Q: What does ML-r2SCAN give for YOF in P63/mmc?
A: The mean electron effective mass is 0.9 m_e.